Estimates for ideal, clean interfaces

ML-predicted r²SCAN+rVV10 predicts that Cu3Al(100) (Pmmn) with a Ti(0001) (P63/mmc) overlayer has a work of separation of 3.94 J/m².
ML-predicted r²SCAN+rVV10 gives NaInS2(10-14) (R-3m) with a HfIr3(100) (Pm-3m) overlayer (remark: this method failed a lab check: work of separation) a work of separation of 2.05 J/m².
ML-predicted r²SCAN+rVV10 predicts that a Zn(0001) coating on NiSi2(110) (fluorite structure) (remark: this method has passed no lab check, and failed one on pairs that react) has a work of separation of 1.7 J/m².
ML-predicted r²SCAN+rVV10 gives BaBr2(001) (Pnma) with a ZnGeO3(0001) (R-3) overlayer a work of separation of 0.9 J/m².
ML-predicted r²SCAN+rVV10 gives RuTe2(110) (Pa-3) with a Rh(110) (Fm-3m) overlayer (remark: this method failed a lab check: work of separation) a work of separation of 2.84 J/m².
ML-predicted r²SCAN+rVV10 gives P-3m1 HfTe2(0001) on P21/m TiS3(001) (remark: this method failed a lab check: work of separation) a work of separation of 0.32 J/m².
ML-predicted r²SCAN+rVV10 gives Cr2O3(0001) (R-3c) with an Os(0001) (P63/mmc) overlayer (remark: this method failed a lab check: work of separation) a work of separation of 2.85 J/m².
ML-predicted r²SCAN+rVV10 predicts that MgSb2O6(100) (P42/mnm) with a Ru(10-11) (P63/mmc) overlayer (remark: this method failed a lab check: work of separation) has a work of separation of 2.4 J/m².
ML-predicted r²SCAN+rVV10 predicts that NaYS2(0001) (R-3m) with a SmRh(100) (Pm-3m) overlayer (remark: this method failed a lab check: work of separation) has a work of separation of 1.08 J/m².
ML-predicted r²SCAN+rVV10 gives a Ba(110) coating on Ga2O3(010) (β-gallia structure) (remark: this method failed a lab check: a work of adhesion's change between two substrates) a work of separation of 2.81 J/m².
ML-predicted r²SCAN+rVV10 gives R-3m GaGeTe(0001) on Fm-3m CaO(100) a work of separation of 0.33 J/m².
ML-predicted r²SCAN+rVV10 gives Al(001) on TiO2(101) (anatase structure) (remark: this method failed a lab check: a work of adhesion's change between two substrates) a work of separation of 1.01 J/m².
ML-predicted r²SCAN+rVV10 predicts that RuB2(110) (Pmmn) with a ScPt(110) (Pm-3m) overlayer has a work of separation of 3.8 J/m².
ML-predicted r²SCAN+rVV10 gives ZrTe(10-10) (P-6m2) with a ThN(111) (Fm-3m) overlayer a work of separation of 1.94 J/m².
ML-predicted r²SCAN+rVV10 gives CaCl2(110) (Pnnm) with a Co(0001) (P63/mmc) overlayer (remark: this method failed a lab check: work of separation) a work of separation of 0.5 J/m².
ML-predicted r²SCAN+rVV10 gives Mn2Au(110) (I4/mmm) with a LaMg(100) (Pm-3m) overlayer a work of separation of 2.19 J/m².